Output of a DFT surrogate for materials that may not exist

CuIn3Ru2 (space group C2, no. 5)
functional: ML-r2SCAN
bulk elastic modulus: 145 GPa

a-Co85Al15 (at.%)
functional: ML-r2SCAN
remark: a learned potential made the glass
formation energy relative to the pure elements: 0.00 eV atom⁻¹

Mn (space group P4_132, no. 213), Ge at infinite dilution
functional: ML-r2SCAN
E_sol relative to the pure solute element: -0.59 eV

AuCuGa2Pt2 (space group P-3m1, no. 164)
functional: ML-PBEsol with spin–orbit coupling
ρ(300 K): 13.3 uOhm cm

ordered SnSe0.5S1.5 (space group Cm, no. 8)
functional: ML-r2SCAN+rVV10
bulk elastic modulus: 35.6 GPa

Ga3In8La2MnRh (space group R3m, no. 160)
functional: ML-r2SCAN
Drude plasma frequency: 3.16 eV

Al2C4O11 (space group P-1, no. 2), 300 K
functional: ML-r2SCAN+rVV10
lattice thermal conductivity without isotope scattering: 6.5 W/m·K

Fe4LuSi2(100) surface (space group Pnnm, no. 58)
functional: ML-r2SCAN
electron work function: 3.95 eV

Rh (space group P6_3/mmc, no. 194), Ag at infinite dilution
functional: ML-r2SCAN
E_sol relative to the pure solute element: 1.07 eV

Bi2CeLi3 (space group P-3m1, no. 164), Sn dopant on a Bi site (Sn_Bi)
functional: ML-DD-RSH-CAM
remark: further charges may be stable
(-/0) defect level above the top of the valence band: 0.00 eV

melt-quenched amorphous (P2O5)0.408(ZrO2)0.592
functional: ML-r2SCAN+rVV10
remark: a learned potential made the glass
Young's modulus: 69 GPa

Cs3RbMn2O8 (space group C2/m)
functional: ML-r2SCAN
me*: 7.1 m₀

AlN(0001)/Zr3Au interface
functional: ML-r2SCAN
interface energy: 1.56 J/m2

MgP4Si2Sr (space group I-4, no. 82)
functional: ML-r2SCAN+rVV10
bulk elastic modulus: 65 GPa

CNTaTi(001) surface (space group P4/mmm, no. 123)
functional: ML-r2SCAN
electron work function: 3.06 eV

cubic Laves phase ZrW2(110) contact to tetragonal BaSrTi2O6(100) [perovskite (110)]
functional: ML-r2SCAN+rVV10 with HSE06 band edges
remark: this method failed a lab check
φBn: 0.09 eV

KNd5S8 (space group I-4, no. 82)
functional: ML-HSE06
formation energy: -2.23 eV atom⁻¹

Ga4Hf2Ir2Ni2Ti (space group Pm, no. 6)
functional: ML-r2SCAN
formation energy: -0.69 eV atom⁻¹

F3O3V2 (space group P1, no. 1)
functional: ML-r2SCAN+U
me*: 3.1 m₀

melt-quenched amorphous Te75Ge25
functional: ML-r2SCAN+D3
remark: a learned potential made the glass
energy of formation (E_form): 0.08 eV atom⁻¹

NbTi5Zn4 (space group P4/mmm, no. 123)
functional: ML-r2SCAN
shear modulus: 49 GPa

AuLaTe2(100) surface (space group P-42_1m, no. 113), from the bulk band edges
functional: ML-HSE06
E_vac − E_VBM: 5.45 eV

S5Si2Sr (space group I-42d, no. 122)
functional: ML-r2SCAN
static relative permittivity: 10.0

In0.125Ga0.875As/In0.5Ga0.5P on GaAs(001)
functional: ML-HSE06 with spin–orbit coupling
remark: this method failed a lab check
conduction band offset ΔEc (positive if lower in In0.125Ga0.875As): 0.32 eV